amorphous As38Sb5Se57 was studied in an ML model of a learned potential, where its mass per unit volume equals 4.36 g cm⁻³.
The ruthenium–palladium anti-site defect pair in tetragonal PdRuSr (space group P4/nmm, No. 129) (charge: 0) was studied in ML-r²SCAN, where its antisite pair formation energy (nearby sites) equals 1.03 eV.
Within ML-r²SCAN, orthorhombic Na3La2Sc3O9 (space group Amm2, No. 38) is found to have an effective mass (holes) of 2.38 m0.
Within ML-r2SCAN+rVV10, amorphous Si0.61Zn0.19Al0.13B0.07O1.71 (remark: a learned potential made the glass) is found to have a density (d) of 2.69 g cm⁻³.
Within ML-r²SCAN, orthorhombic RhPt4Ir3Ga3In (space group Amm2, No. 38) is found to have an ω_p of 3.88 eV.
Y and Zn on each other's sites in YThZn17 (space group R3m) (charge: 0) was studied in ML-r²SCAN, where its antisite pair formation energy (nearby sites) equals 2.44 eV.
Within ML-r2SCAN+rVV10, hexagonal WSe2(0001) deposited on trigonal Ag2BaS2(0001) (remark: this method failed a lab check) is found to have a work of separation (WoS) of 0.50 J/m2.
The (011) face of monoclinic Ni2MgSrF8 (space group P2/m, No. 10) (from the bulk band edges) was studied in ML-HSE06, where its IP equals 8.69 eV.